# Output of a DFT surrogate for materials that may not exist (not simulated directly)

Calculations on Li on Mg's site in Mg4Te3Se (space group Pmn21) with ML-HSE06 (remark: further charges may be stable) yield a (0/-1) thermodynamic transition level below the conduction band edge of 2.58 eV. With ML-r2SCAN+rVV10, we obtain for the (10-10) In2S3 surface (space group P-3m1) (from the bulk band edges) a conduction band minimum below the vacuum level of 5.42 eV. With ML-r2SCAN, we obtain for Ti23InMo3Pb25Se3 (space group Pmmm) a magnetisation μ_0M of 0.006 T. With ML-r2SCAN with HSE06 band edges, we obtain for a Hf2Pd contact to β-Ga2O3 (-201) (remark: this method failed a lab check) a p-type barrier height of 4.48 eV. Calculations on Ca12FeCoAs4 (space group R-3m) with ML-r2SCAN yield an atomic volume of 29.5 Å³/atom. With ML-r2SCAN, we obtain for Be2Cu2Ge (space group P4/mbm) a maximum plasma frequency of 7.20 eV. With ML-r2SCAN, we obtain for Hf4Sc6Sn25Rh5 (space group Cmcm) a minimum plasma frequency of 1.76 eV. Calculations on WMg3O6 (space group R-3) (at T = 300 K) with ML-r2SCAN+rVV10 yield a lattice thermal conductivity (k_L) of 3.41 W/m-K.